Surrogate-model predictions for possibly hypothetical materials

Within ML-r2SCAN+rVV10, C14H8Cl2O2 [P21/c] is found to have an effective mass of holes of 5.6 m_e.